Mg2PdCl8 (space group C2/m), (11-2) surface, from the bulk band edges by ML-DFT-r2SCAN => valence band maximum below the vacuum level 8.05 eV
HfMgN₂ (space group #62), (1 0 0) surface, from the bulk band edges by ML-r2SCAN+rVV10 => valence band maximum below the vacuum level 4.46 eV